Task: estimate the ML-r2SCAN result for Sr4TiRuO8 (Cmmm, No. 65).
Answer: widest phononic band gap 27 cm^-1